Surrogate-model predictions

ML-predicted r2SCAN+rVV10 gives P6/mmm ScB2(10-11) on Fd-3m HfMo2(111) a W_sep of 4.59 J/m2.